## Pb2NbO2(SeO3)2Cl (P21), O on Cl's site, in the growth that favours it most
ML-r2SCAN with HSE06 band edges results
remark: further charges may be stable
defect formation energy with E_F halfway between the VBM and CBM: 1.3 eV

## SiSBr2 (C2/c), P substitutional on Si
an ML model of the study of a defect (r2SCAN+rVV10, against HSE06's band edges, with one trapped carrier's self-interaction removed) results
remark: further charges may be stable
defect formation energy for a midgap Fermi level, minimized over the allowed atomic chemical potentials: 1.3 eV

## GaMg2CuSe4 (I-42m), Fe substitutional on Cu, growth conditions giving the lowest defect formation energy
ML-r2SCAN with HSE06 band edges results
remark: further charges may be stable
defect formation energy with E_F halfway between the VBM and CBM: 0.4 eV

## GaVO5H2 (P-1), Mn substitutional on Ga, growth conditions giving the lowest defect formation energy
ML-r2SCAN with HSE06 band edges results
remark: further charges may be stable
defect formation energy with E_F halfway between the VBM and CBM: 0.3 eV

## BaCa3O4 (Pm-3m), interstitial Pt
an ML model of the study of a defect (r2SCAN, against HSE06's band edges, with one trapped carrier's self-interaction removed) results
remark: further charges may be stable
defect formation energy for a midgap Fermi level, minimized over the allowed atomic chemical potentials: 5.1 eV

## Bi6HfO16P2 (C2), I substitutional on O, growth conditions giving the lowest defect formation energy
ML-r2SCAN with HSE06 band edges results
remark: further charges may be stable
defect formation energy with E_F halfway between the VBM and CBM: 2.3 eV

## InSbSe (Pm), N substitutional on Se, growth conditions giving the lowest defect formation energy
ML-r2SCAN+rVV10 with HSE06 band edges results
remark: further charges may be stable
defect formation energy with E_F halfway between the VBM and CBM: 2.3 eV

## Mg10Bi2Te7 (P2_1), As substitutional on Te, growth conditions giving the lowest defect formation energy
ML-r2SCAN+rVV10 with HSE06 band edges results
remark: further charges may be stable
defect formation energy with E_F halfway between the VBM and CBM: 0.4 eV